ML-HSE06 gives CaNi2S4 (C2/c, #15) a predicted band gap of 1.4 eV.

ML-HSE06 predicts that Bi2ZnPdO6 (R3, #146) has a predicted band gap of 2.1 eV.

ML-HSE06 predicts that Ni5Al2Te4 (P-3m1, #164) has a predicted band gap of 0.0 eV.

ML-HSE06 gives RbLi2P (Pmmn, #59) a predicted band gap of 1.6 eV.

ML-HSE06 predicts that Ba2Ga2La2O (P63/mmc, #194) has a predicted band gap of 0.0 eV.

ML-GW (G0W0 from r²SCAN) gives Ag2CdSnSeS3 (Cm, #8) a predicted band gap of 1.1 eV.

ML-HSE06 gives Pt(SeH3)2(OH)Ag·H2O (P21/c, #14) a predicted band gap of 2.9 eV.

ML-HSE06 predicts that FrCsRb4F6 (P42/mnm, #136) has a predicted band gap of 6.8 eV.

ML-HSE06 predicts that La3Be4Co2Pd6Au3 (R-3m, #166) has a predicted band gap of 0.0 eV.

ML-HSE06 predicts that H8C8Br3ClO6 (P21/m, #11) has a predicted band gap of 3.4 eV.

ML-HSE06 gives LaGa4Am3O12 (C2, #5) a predicted band gap of 2.8 eV.

ML-HSE06 gives Na3In2CrO6 (C2/m) a predicted band gap of 3.8 eV.

ML-HSE06 gives Ag7TeF5 (Cmcm, #63) a predicted band gap of 0.5 eV.

ML-HSE06 gives uranyl sulfate (P-1, #2) a predicted band gap of 4.2 eV.

ML-HSE06 gives TlZnScCl6 (P-31c, #163) a predicted band gap of 4.5 eV.

ML-HSE06+D3 gives Cd2AsF (I41/amd, #141) a predicted band gap of 0.6 eV.